Estimated by a model fitted to DFT

| Formula | Method | Remark | Work of separation [J/m²] |
|---|---|---|---|
| Fddd TiSi2(010) on F-43m CuI(110) | estimated r2SCAN+rVV10 | this method failed a lab check: work of separation | 1.12 |
| Im-3m W (110)/C2/m Sc2Si2O7 (110) interface | estimated r2SCAN+rVV10 | this method failed a lab check: work of separation | 1.39 |
| P6_3/mcm Y5Si3 (10-10)/I4/mmm MoSi2 (101) interface | estimated r2SCAN+rVV10 | - | 3.41 |
| Pm-3n V3Si (100)/I4/mmm K2MgH4 (001) interface | estimated r2SCAN+rVV10 | this method failed a lab check: work of separation | 0.78 |
| Pmmn Cu3Sn (021)/P6/mmm CoSn (10-10) interface | estimated r2SCAN+rVV10 | - | 2.7 |
| Im-3m Na (100)/Cmcm TaB (001) interface | estimated r2SCAN+rVV10 | - | 1.36 |
| Pnma SrNbO3(101) on Pm-3m Mg3NF3(100) | estimated r2SCAN+rVV10 | this method failed a lab check: work of separation | 2.89 |
| P63/mmc Sm(0001) on P-3m1 BaMg2As2(0001) | estimated r2SCAN+rVV10 | this method failed a lab check: work of separation | 1.3 |
| Pnma SrZrO3(010) on Pnma SrHfO3(010) | estimated r2SCAN+rVV10 | - | 3 |
| Pmc2_1 AlInN2 (010) [wurtzite (10-10)]/Pnma YScO3 (110) interface | estimated r2SCAN+rVV10 | - | 1.67 |
| Pm-3n Nb3Ge (100)/I4/mmm Y2BiO2 (001) interface | estimated r2SCAN+rVV10 | - | 2.71 |
| Fm-3m TiC (100)/Pm-3m FeCo (110) interface | estimated r2SCAN+rVV10 | - | 3.51 |